Machine-learning estimates, not calculations

P-4m2 Si3Ge(110) [diamond structure (100)] on Fm-3m Li2Te(111) | ML-estimated r2SCAN+rVV10 | ideal work of separation 0.64 J m⁻²